# Values estimated by a neural network for possibly hypothetical materials (not calculations)

ML-r²SCAN predicts that Ge6ZnAl6 [Immm, #71] has a density of 4.10 g/cm³.

ML-r²SCAN predicts that Y3Ti12Ir5PdPb15 [P-62m, #189] has a states at Fermi level of 0.458 per eV per atom.